ML estimates for real and hypothetical materials (not simulated directly):

amorphous ZrO2 with a crystalline TiPtN2 metal gate, interfacial oxygen 2 nm⁻² by ML-DFT-r2SCAN (remark: a learned potential made the glass; this method failed a lab check) => effective gate work function φ_m,eff 4.38 eV